Q: What does ML-r²SCAN with hybrid band edges give for an a-Ba2Y2O5/InP stack (remark: a learned potential made the glass; this method failed a lab check)?
A: The conduction-band edge of Ba2Y2O5 above that of InP is 2.0 eV.

Q: What does ML-r²SCAN with HSE06 band edges give for the Cl vacancy (VCl) in monoclinic C7H7ClCuNO2 [No. 14] (growth conditions most conducive to defect formation) (remark: further charges may be stable)?
A: The formation energy ΔE_f with the Fermi level at the center of the bandgap is 1.5 eV.

Task: estimate the ML-r²SCAN+rVV10 result for amorphous 61.1SnO2–19.8Ga2O3–19.2HfO2 (mol%) (remark: a learned potential made the glass).
Answer: energy of formation ΔE_f -2.1 eV atom⁻¹

Task: estimate the ML-r²SCAN+rVV10 with HSE06 band edges result for P-31m Ta2N(0001) on P-42m AgIn5Se8(001) (remark: this method failed a lab check).
Answer: n-type Schottky barrier 0.6 eV

Task: estimate the ML-r2SCAN result for the (01-12) face of rhombohedral PdGe23N32 [No. 166].
Answer: valence band maximum below the vacuum level 5.4 eV

Q: What does ML-r²SCAN+rVV10 with HSE06 band edges give for a tetragonal Sr4P2O(101)/cubic TlCl(110) stack?
A: The valence-band edge of Sr4P2O above that of TlCl is 1.5 eV.

Task: estimate the ML-r²SCAN+rVV10 result for orthorhombic MgSiN2(010) deposited on cubic ScSb(100) (remark: this method failed a lab check).
Answer: work of interfacial separation 1.2 J/m²

Q: What does ML-r2SCAN give for the neutral O vacancy (VO) in monoclinic Ag2Ga2Te3O [No. 5] (O-rich)?
A: The ΔE_f is 3.0 eV.

Q: What does ML-r2SCAN give for cubic MnCoRuSb [No. 216]?
A: The plasma energy is 4.4 eV.

Q: What does ML-r²SCAN+rVV10 give for monolayer GeS on Ga(010)?
A: The unrelaxed work of adhesion is 1.1 J/m².

Q: What does ML-r²SCAN+rVV10 give for monoclinic Mg14H14CdN4Se2 [No. 14]?
A: The effective mass of electrons is 0.4 m_e.

Q: What does ML-r²SCAN+rVV10 give for hexagonal CoGe2S4 [No. 194]?
A: The formation energy is -0.3 eV atom⁻¹.